Estimates, from a fitted model

For each compound: ML-estimated Debye θ [kelvin]; ML-estimated bulk modulus K [GPa]
SnNbBr6: 136 15
EuSb2Pt2: 167 100
Dy4RhSi: 229 70
EuIrAu: 184 120
Al2NiS4: 346 52
KBeP: 440 40
Au0.04Pd0.96Te2: 206 64
Tm2Si2Te4S3: 186 31